All values below are estimates from a machine-learned model of what the named method would give, not calculations or measurements. Some random noise has been added.

The table lists the ML-predicted HSE06 incremental binding energy (separate cluster and interstitial minus the combined complex, all neutral) for C at an interstitial site trapped by a monovacancy with four Te substituted in its first shell in Ge (Fd-3m) as 1.11 eV.
Note that the ML-predicted HSE06 binding energy (cost of moving the two defects far apart, all species neutral) for one La atom in place of a host Si atom and the Co interstitial side by side in silicon is about 2.13 eV.
In the case of a pair of adjacent defects in SrTiO3 (I4/mcm) comprising an interstitial Zn atom and an extra Cl atom between lattice sites, the binding energy (energy released when two neutral defects form a neutral pair) from ML-predicted HSE06 is 3.42 eV.
For Sb at a site normally held by S and one Sc atom adsorbed on the sheet on neighbouring sites in monolayer MoS2, ML-predicted HSE06 gives the complex binding energy (sum of the two neutral formation energies minus that of the neutral pair) as about 1.9 eV.
The work of separation (relaxed, with the impurity staying on whichever surface gives the lower energy) obtained with ML-predicted r2SCAN for ZrO2(-111) (baddeleyite structure) coated with Pb(111), with 6.8 Cl atoms per square nanometre at the boundary (remark: not checked against measurements) is 0.5 J/m2.
Q: What is the ML-predicted r2SCAN segregation energy per dopant atom for the Co_i defect located at the SiGe(001)/amorphous La0.6Sc0.4O1.5 boundary (remark: an idealized interface; a learned potential made the glass)? A: about -1.35 eV.
For Fe at an interstitial site at the Si(001) face beneath a layer of HfZn2 (relaxed from COD 7221109) (remark: an idealized interface), ML-predicted r2SCAN gives the bulk-to-interface transfer energy (dopant energy at the best interface site minus that in the semiconductor) as -2.1 eV.
As for the Pb(001)/NiSi(011) (MnP structure) interface with an amount of H equivalent to 1.31 ML (remark: not checked against measurements), the relaxed adhesion energy (work per area to split the interface, minimized over which surface keeps the impurity) with ML-predicted r2SCAN comes out at 0.1 J/m2.
The dopant segregation energy (best interface site relative to the semiconductor interior, negative if the interface is preferred) for an extra Ta atom between lattice sites located at the Si(111)/Nb3Ge (A15) boundary (remark: an idealized interface), according to ML-predicted r2SCAN, is about -3.5 eV.
This section concerns the Cu(111)/β-gallia-type Ga2O3(010) junction incorporating a sheet density of 6.5e14 Ti atoms per cm² (remark: this method failed a lab check: a work of adhesion's change between two substrates), whose work of separation in ML-predicted r2SCAN+rVV10 is 2.7 J/m².
For the complex binding energy (sum of the two neutral formation energies minus that of the neutral pair) for the Cl interstitial directly beside the B_i defect in germanium, the ML-predicted HSE06 value is 1.2 eV.
In the case of silicon with interstitial Ta sitting right next to the Fe interstitial, the pair binding energy (neutral charge states, negative if unbound) from ML-predicted HSE06 is 1.3 eV.
Method: ML-predicted r2SCAN+rVV10; property: relaxed work of separation; structure: AgMg(110) deposited over 2.0e14 F atoms per square centimetre on ZrO2(111) (baddeleyite structure) (remark: this method failed a lab check: a work of adhesion's change between two substrates); value: 1.0 J/m2.
